Surrogate-model predictions

compound, method, remark, result
Co2FeAl (110) with a NiAl (110) overlayer, surrogate r2SCAN+rVV10, -, work of interfacial separation 4.6 J/m2
ScPt (110) with an YPt3 (110) overlayer, surrogate r2SCAN+rVV10, -, work of interfacial separation 4.1 J/m2
TiPtSn (110) with an YCu5 (0001) overlayer, surrogate r2SCAN+rVV10, this method failed a lab check: work of separation, work of interfacial separation 3.1 J/m2
rhombohedral LaAlO3 (10-14) with a SrTa2O6 (100) overlayer, surrogate r2SCAN+rVV10, -, work of interfacial separation 3.3 J/m2
OsP2 (101) with a LiCl (100) overlayer, surrogate r2SCAN+rVV10, -, work of interfacial separation 0.3 J/m2
Sc(0001) on PbWO4(101) (scheelite structure), surrogate r2SCAN+rVV10, this method failed a lab check: a work of adhesion's change between two substrates, work of separation (WoS) 2.5 J/m2
Cu2CdSiTe4 (001) with a TmIn3 (100) overlayer, surrogate r2SCAN+rVV10, this method failed a lab check: work of separation, work of interfacial separation 1.3 J/m2
P-6m2 WC(11-20) on F-43m CuI(110), surrogate r2SCAN+rVV10, this method failed a lab check: work of separation, work of interfacial separation 1.5 J/m2
LiCl (100) with a HfSi (001) overlayer, surrogate r2SCAN+rVV10, this method failed a lab check: work of separation, work of interfacial separation 0.8 J/m2
ZnAs2 (100) with a MgIn2S4 (100) overlayer, surrogate r2SCAN+rVV10, -, work of interfacial separation 0.9 J/m2
BiOCl (001) with a Co2MnSi (211) overlayer, surrogate r2SCAN+rVV10, this method failed a lab check: work of separation, work of interfacial separation 0.6 J/m2
PbS (111) with an Al (111) overlayer, surrogate r2SCAN+rVV10, this method failed a lab check: work of separation, work of interfacial separation 0.5 J/m2
Ag2SiO3 (001) with an OsSi (110) overlayer, surrogate r2SCAN+rVV10, -, work of interfacial separation 2.7 J/m2
Au (110) with a Zr5Te6 (10-11) overlayer, surrogate r2SCAN+rVV10, -, work of interfacial separation 1.6 J/m2
CoSi2 (111) with a WSi2 (001) overlayer, surrogate r2SCAN+rVV10, -, work of interfacial separation 3.2 J/m2
TiGa3 (112) with a Ti2O (0001) overlayer, surrogate r2SCAN+rVV10, -, work of interfacial separation 3.7 J/m2
Ir (001) on YAlO3 (010), surrogate r2SCAN+rVV10, this method failed a lab check: a work of adhesion's change between two substrates, work of separation (WoS) 2.3 J/m2
rhombohedral Al2O3 (11-23) with a Ta (110) overlayer, surrogate r2SCAN+rVV10, this method failed a lab check: work of separation, work of interfacial separation 2.1 J/m2
Ba3SnO (111) with an YH2 (111) overlayer, surrogate r2SCAN+rVV10, -, work of interfacial separation 1.5 J/m2
Sr2ZnN2 (001) with a Mg (0001) overlayer, surrogate r2SCAN+rVV10, this method failed a lab check: work of separation, work of interfacial separation 0.8 J/m2
hexagonal Co (10-10) with a MoC (10-10) overlayer, surrogate r2SCAN+rVV10, -, work of interfacial separation 4.9 J/m2
InPO4 (001) with a Ta (110) overlayer, surrogate r2SCAN+rVV10, this method failed a lab check: work of separation, work of interfacial separation 2.4 J/m2
Ir2P (110) with an YGe3 (010) overlayer, surrogate r2SCAN+rVV10, -, work of interfacial separation 3.5 J/m2
Ti2O (0001) with a CuAl (001) overlayer, surrogate r2SCAN+rVV10, -, work of interfacial separation 3.7 J/m2